Estimates, from a fitted model

# ML-estimated lattice constant a [Å]; ML-estimated compression modulus [GPa]
CeInTe (space group P-62m) | 5.517, 55
Ba0.46MgLa1.54O4 (space group I4/mmm) | 4.644, 119
YbInCu2 (space group Fm-3m) | 6.84, 83
TaGeAs (space group P4/nmm) | 3.526, 165
Sc2FeGe2Rh5 (space group P4/mbm) | 7.68, 188
BiPt2 (space group Fd-3m) | 7.49, 170
CeCo2B2C (space group I4/mmm) | 3.770, 183
Ir2Zr0.08Pt0.92 (space group Fm-3m) | 5.297, 325
NaNi0.45Mg0.55Co2F7 (space group Fd-3m) | 8.34, 82
MnBiS (space group P213) | 6.038, 41.8
K3Mg20Si14 (space group Pm-3m) | 5.583, 50.0
TbCoSi3 (space group I4mm) | 4.043, 120
Nb2P0.1As0.9C (space group P63/mmc) | 3.297, 220
Nd2As7Os12 (space group P-6) | 8.68, 220
Na5CeW4O16 (space group I41/a) | 11.01, 58
LiBaPS4 (space group I41/acd) | 8.54, 29.8